Machine-learning estimates (not calculations)

ML-HSE06 hybrid DFT run on Cl4 Th1 [I41/amd, #141], substitutional Nb impurity at the Th site (NbTh) (remark: further charges may be stable) finished: transition level above valence band (+1/0) = 1.90 eV
ML-r2SCAN with HSE06 band edges run on SrZr4(PO4)6 [R-3], Al on Zr's site (remark: further charges may be stable) finished: transition level above valence band (0/-1) = 1.71 eV
ML-r2SCAN with hybrid band edges run on amorphous Si0.6Hf0.4O1.71N0.19/1L WSe2 heterojunction (remark: a learned potential made the glass; this method failed a lab check) finished: electron barrier = 1.72 eV
ML-r2SCAN meta-GGA run on LuNiSn4 [Cmmm] finished: estimated band gap = 0.00 eV
ML-r2SCAN meta-GGA run on Cd2 F7 Tl3 [I4/mmm, #139] finished: hole mass = 2.10 m_e
ML-r2SCAN+rVV10 run on cubic BaMoO3 (100)/zinc-blende ZnTe (100) interface (remark: this method failed a lab check) finished: work of separation = 0.91 J/m²
ML-r2SCAN meta-GGA run on Al10 Au9 Li7 Se14 Sr1 (10-10) surface [P63mc, #186] finished: surface energy = 0.48 J/m²
ML-r2SCAN meta-GGA run on Cs2SeO3 [P-3m1], neutral O vacancy, O-rich finished: defect formation energy = 2.77 eV
ML-HSE06 + SOC run on Zn0.5Cd0.5S/Al0.6875Ga0.3125As on GaAs(001) (remark: this method failed a lab check) finished: electron barrier from the first layer into the second = 0.65 eV
ML-r2SCAN meta-GGA run on In2 O15 Si1 Y8 [Pmmm, #47] finished: estimated band gap = 1.29 eV
ML-RPBE run on As3 Cu10 (10-10) surface [P63/m, #176] finished: adsorption energy of H by RPBE = -0.20 eV
ML-r2SCAN+rVV10 run on 1L arsenene supported on Ni (100) finished: unrelaxed work of separation = 2.05 J/m²